amorphous 85.4SiO2·8.1Y2O3·6.5TiO2 by an ML model of a learned potential -> mass density ρm 2.62 g/cm3
a-Ga5Ge2Sb5Te88 by an ML model of a learned potential -> mass density ρm 5.79 g/cm3